Machine-learning estimates, not calculations

Compound, Space group, Case, Functional, Remark, Result
diamond cubic elemental silicon, Fd3̄m, Au_Si–Coᵢ center, surrogate hybrid DFT (HSE06), -, binding energy for Fermi level at the valence band maximum (energy released on pairing) 0.46 eV
monoclinic hafnium(IV) oxide, P2₁/c, Re_Hf–V_Hf center, surrogate hybrid DFT (HSE06), -, binding energy for Re_Hf (q = 0) + V_Hf (q = -4) -> (Re_Hf–V_Hf) (q = -4) (energy released on pairing) 0.3 eV
beta-Ga2O3, C2/m, interstitial N next to interstitial O, surrogate hybrid DFT (HSE06), -, binding energy for Nᵢ (q = -1) + Oᵢ (q = 0) -> (Nᵢ–Oᵢ) (q = -1) (energy released on pairing) 0.9 eV
4H-SiC, P63mc, Bi on Si's site next to Si on C's site, ML-estimated hybrid DFT (HSE06), -, binding energy for neutral defects (energy released on pairing) 0.38 eV
α-aluminum(III) oxide, R3̄c, Hf_Al–Lu_Al center, ML-hybrid DFT (HSE06), shallow levels aren't counted, (-1/-2) defect level below the bottom of the conduction band 0.15 eV